About these data: all values are estimated by a machine-learned model of the named method and are neither calculated nor measured. Some random noise has been added.

ML-HSE06 hybrid DFT binding energy (positive if they attract) (between neutral defects) for the Sb-H pair (Sb$_{\mathrm{Ga}}$–H$_{\mathrm{N}}$) in wurtzite gallium nitride: 3.0 eV.
ML-HSE06 hybrid DFT predicts the binding energy of the complex (neutral pair from neutral constituents, isolated defects minus complex) for the Ti-Mn pair (Ti_i–Mn_i) in m-hafnium dioxide to be 0.5 eV.
Applied to a platinum interstitial complexed with zirconium-site beryllium in monoclinic ZrO2, ML-HSE06 hybrid DFT gives the complex binding energy for neutral pair from neutral constituents (energy cost of separating the pair) as 6.0 eV.
Note on interstitial Cl next to interstitial Hf in zinc-blende ZnSe (F-43m): binding energy of the complex (neutral defects, positive means attraction) with ML-HSE06 hybrid DFT is 3.1 eV.
The ML-HSE06 hybrid DFT binding energy (positive if they attract) (between neutral defects) for a defect pair of a Ta interstitial defect and a C interstitial defect (Ta_{i}–C_{i}) in rutile titanium(IV) oxide is 0.51 eV.
The short answer is that the ML-HSE06 hybrid DFT complex binding energy (positive means attraction) for neutral pair from neutral constituents for the zirconium interstitial next to the cobalt interstitial in anatase titania (#141) is about 0.16 eV.
This section concerns Ca on In's site next to F on O's site in bixbyite In2O3 (Ia-3), whose association energy for neutral defects (positive means attraction) in ML-HSE06 hybrid DFT is 2.8 eV.
Density functional theory with ML-HSE06 hybrid DFT puts the binding energy (positive if they attract) (between neutral defects) for Sb on O's site next to interstitial N in monoclinic ZrO2 (P21/c) at 3.2 eV.
Note that the ML-HSE06 hybrid DFT binding energy (neutral defects, energy cost of separating the pair) for the Y–Br complex (Y_Sn–Br_O) in tetragonal tin monoxide is about 0.46 eV.
This section concerns a defect pair of B at the N position and F at the O position in Si2N2O (disilicon dinitride oxide) (Cmc2_1), whose Eb (positive means attraction) for neutral pair from neutral constituents in ML-HSE06 hybrid DFT is about 4.5 eV.
ML-HSE06 hybrid DFT binding energy (positive if they attract) (between neutral defects) for the Zr–C complex (Zrᵢ–Cᵢ) in zinc blende aluminum arsenide (F4̄3m, no. 216): 3.5 eV.
In the ML-HSE06 hybrid DFT description of a defect pair of a phosphorus atom occupying a silicon lattice site and a titanium interstitial defect in tetragonal hafnium silicate (I41/amd), the E_bind (positive = bound) for neutral pair from neutral constituents is 0.64 eV.
The entry for a nitrogen–molybdenum defect pair (N_{C}–Mo_{i}) in 4H-SiC records the ML-HSE06 hybrid DFT binding energy (positive if they attract) (between neutral defects) as 1.0 eV.
ML-HSE06 hybrid DFT | the fluorine-tantalum pair (F_{i}–Ta_{i}) in zinc-blende indium monophosphide (F-43m) | binding energy (positive if they attract) (between neutral defects) | 1.4 eV
Density functional theory with ML-HSE06 hybrid DFT puts the binding energy of the complex (positive means attraction) for neutral pair from neutral constituents for Cd on Hf's site next to Te on O's site in HfSiO4 (I41/amd) at 3.0 eV.
The ML-HSE06 hybrid DFT result for the binding energy (positive = bound) for neutral pair from neutral constituents of interstitial Na next to interstitial Ta in h-BN (P63/mmc) is 1.33 eV.
Next is a Se-on-P substitution adjacent to a Cr-on-In substitution in zinc-blende InP, where ML-HSE06 hybrid DFT puts the pairing energy (isolated defects minus complex) for neutral defects at 0.32 eV.
In ML-HSE06 hybrid DFT, the binding energy E_b (neutral pair from neutral constituents, positive if bound) associated with the Ge_Mo–Mo_i complex in 2H-MoS2 (No. 194) is 2.8 eV.
